## rhombohedral Li₄CaZn₂ (R-3m), (0001)-oriented surface
ML-r²SCAN results
adsorption energy E_ads of N at the r2SCAN level: -1.12 eV